Surrogate-model predictions.

When In(101) on GeO2(0001) (quartz structure) is calculated with ML-r2SCAN+rVV10 (remark: this method failed a lab check), the work of separation is 0.31 J/m2. When B-terminated rhenium diboride-structured ReB₂(0001) with a W(110) overlayer is calculated with ML-r2SCAN+rVV10 (remark: this method failed a lab check), the work of separation is 4.86 J/m2.